Estimates, from a fitted model

# ML-estimated Vickers hardness H_V [GPa]
Cs4TiS4 1.10
HoH4I3O11 2.14
NaBi4F13 (I-4) 1.72
SrGe6 3.24
Be4Fe (Pnnm) 8.6
Na2AlO3 (C2/m) 4.16
Ti0.73Te0.27N 8.3
Ca3O6Mo 6.3
Ga2NiTe4 2.22
Ti0.72V0.28C 32.6
Pb1.95Rh3.05Yb0.01Ir0.01Pt0.01Se1.97 3.10
AgO2Tb 4.58
Al0.01Y0.99H1.9 3.78
B6HoNi12 12.5
Al4GeC4 9.7
HfZrTaNbVSi5 10.4